# Learned estimates of DFT results for materials that may not exist

Task: estimate the ML-r²SCAN result for K$_{2}$Pt$_{3}$HfS$_{6}$ (space group Cmcm).
Answer: effective mass (holes) 1.3 m_0

Task: estimate the ML-HSE06 with spin-orbit coupling where it matters, averaged at 300 K result for Be2Ge2SbAs3 (space group C2).
Answer: ⟨m$_{h}$*⟩ (HSE06) 0.26 m_0

Q: What does ML-r²SCAN give for Cs3NiH5 (space group P4/mbm)?
A: The effective mass (holes) is 4 m_0.

Task: estimate the ML-r2SCAN+U result for UGeO$_{4}$ (space group I4$_{1}$/amd).
Answer: effective mass (holes) 12 m_0

Q: What does ML-HSE06 with spin-orbit coupling where it matters, averaged at 300 K, over all directions give for Cu$_{2}$CdSiTeS$_{3}$ (space group Cm)?
A: The ⟨m$_{h}$*⟩ (HSE06) is 0.8 m_0.

Q: What does ML-r²SCAN give for Tl$_{4}$Nb$_{2}$O$_{7}$ (space group P-3m1)?
A: The effective mass (holes) is 1.1 m_0.

Task: estimate the ML-r2SCAN+rVV10 result for Nb3TeF7 (space group P63mc).
Answer: effective mass (holes) 7 m_0

Task: estimate the ML-r2SCAN+rVV10 result for Ba3GaS4Br (space group Pnma).
Answer: effective mass (holes) 1.7 m_0

Q: What does ML-r2SCAN+U give for NiSrHfO$_{4}$ (space group Imma)?
A: The effective mass (holes) is 1.6 m_0.

Q: What does ML-r2SCAN+U give for MgTa2Ru2O8 (space group C2)?
A: The effective mass (holes) is 6 m_0.

Q: What does ML-r²SCAN give for Sr$_{2}$GeCeO$_{6}$ (space group C2/m)?
A: The effective mass (holes) is 2.0 m_0.

Q: What does ML-r2SCAN+rVV10, averaged at 300 K give for Cs$_{3}$KSb$_{2}$O$_{5}$ (space group Cm)?
A: The direction-averaged hole mass is 4 m_0.